According to ML-HSE06 with spin–orbit coupling, an InGaAs (56.25% In)/Hg₀.₃₁₂₅Cd₀.₅₆₂₅Mg₀.₁₂₅S heterostructure, strained to InAs (110) (remark: this method failed a lab check) has a valence band offset (In₀.₅₆₂₅Ga₀.₄₃₇₅As relative to Hg₀.₃₁₂₅Cd₀.₅₆₂₅Mg₀.₁₂₅S) of 1.07 eV.
According to ML-hybrid DFT (HSE06), In₅PtS₈ in F-43m, #216 has an estimated band gap of 0.00 eV.